Estimates, from a fitted model

Columns: ML-estimated static dielectric constant; ML-estimated band-gap energy [electron volts]
Mo₁₀Y₆O₃₉, 8 3.74
ZnSr₂O₃ (C2/c), 13 4.16
indium(III) chloride (InCl₃) (C2/m), 6.3 5.15
potassium magnesium phosphate (KMgPO₄), 6.5 7.43
Tl₂.₇Er₀.₃AsSe₃, 28 1.31
Na₃AsS₃Se (Cmc2₁), 10 2.58
Na₁.₅₄Ag₀.₄₆MoO₄, 7.7 3.46
Cs₃ErSb₂O₈, 11 4.08
Al₀.₂In₀.₈N, 11 1.63
Al3NiF11, 4.9 6.17
Be₀.₁₈Mg₀.₈₂O (Fm-3m), 10 7.79
CaTi₀.₆₂Se₀.₃₈O₃ (P4mm), 57 3.46
Cu₃Ga₂Ca₃O₉, 13 1.73
Ir0.2Cr0.8O2, 19 0.46
GaLaCaS₄, 14 3.11
NdTiNbS6, 36 0.83
Cl₄SeI₂O₄, 7.3 2.78
MoBiWRbO₈, 26 3.05
Si₀.₆Zr₀.₄O₂ (P3₂21), 7.7 7.13
HgF₀.₇I₀.₃, 18 2.30
Cr₄Mn₂SiO₁₀, 11 2.94
Al₃TbB₄Te₁₂, 13 1.13
CuBi₂Se₆, 36 0.60
Bi4Cl2O5, 26 2.82